A fitted model's guesses for real and hypothetical materials (not calculations):

With ML-HSE06 + SOC, we obtain for the In<sub>0.5</sub>Al<sub>0.5</sub>As–In<sub>0.3125</sub>Al<sub>0.6875</sub>As<sub>0.3125</sub>Sb<sub>0.6875</sub> heterointerface, pseudomorphic on GaAs(001) (remark: this method failed a lab check) a barrier height for holes going from In<sub>0.5</sub>Al<sub>0.5</sub>As to In<sub>0.3125</sub>Al<sub>0.6875</sub>As<sub>0.3125</sub>Sb<sub>0.6875</sub> of -0.84 eV.

Calculations on the Al<sub>0.25</sub>Ga<sub>0.75</sub>As<sub>0.625</sub>P<sub>0.375</sub>–AlAs<sub>0.625</sub>P<sub>0.375</sub> heterointerface, pseudomorphic on GaAs(001) with ML-HSE06 + SOC (remark: this method failed a lab check) yield a barrier height for holes going from Al<sub>0.25</sub>Ga<sub>0.75</sub>As<sub>0.625</sub>P<sub>0.375</sub> to AlAs<sub>0.625</sub>P<sub>0.375</sub> of 0.45 eV.

With ML-HSE06 + SOC, we obtain for Ge/Si0.875Ge0.125 on GaAs(001) (remark: this method failed a lab check) a barrier height for holes going from Ge to Si<sub>0.875</sub>Ge<sub>0.125</sub> of 0.54 eV.

With ML-HSE06 + SOC, we obtain for the GaAs–In<sub>0.1875</sub>Ga<sub>0.8125</sub>As<sub>0.8125</sub>P<sub>0.1875</sub> heterointerface, pseudomorphic on Si<sub>0.5</sub>Ge<sub>0.5</sub>(001) (remark: this method failed a lab check) a barrier height for holes going from GaAs to In<sub>0.1875</sub>Ga<sub>0.8125</sub>As<sub>0.8125</sub>P<sub>0.1875</sub> of 0.02 eV.